Learned estimates of DFT results for possibly hypothetical materials.

We ran ML-r²SCAN on LaSi on CdSe(10-10) and found that its interface energy is -1.45 J m-2.
When a ScPt₃ contact on InP(100) is calculated with ML-r²SCAN, the interface energy is 0.38 J m-2.
We ran ML-r²SCAN on HfGe2 on AlP(001) and found that its interface energy is 0.42 J m-2.
We ran ML-r²SCAN on an YIr₂ contact on β-Ga₂O₃(010) and found that its interface energy is 0.12 J m-2.
When a RhBi₂ contact on InGaAs₂(001) is calculated with ML-r²SCAN, the interface energy is 0.66 J m-2.
When a VSb₂ contact on InP(110) is calculated with ML-r²SCAN, the interface energy is 0.77 J m-2.
When a TaV₂ contact on AlGaN₂(000-1) is calculated with ML-r²SCAN, the interface energy is 0.03 J m-2.
We ran ML-r²SCAN on a CaGe₂ contact on InAs(100) and found that its interface energy is -0.38 J m-2.
When a VRh₃ contact on CdTe(001) is calculated with ML-r²SCAN, the interface energy is 0.91 J m-2.
We ran ML-r²SCAN on a Ca₂In contact on CdS(10-10) and found that its interface energy is -2.60 J m-2.
When a TiNi contact on SiGe(100) is calculated with ML-r²SCAN, the interface energy is 0.01 J m-2.
When a TiSe contact on β-Ga₂O₃(001) is calculated with ML-r²SCAN, the interface energy is -2.14 J m-2.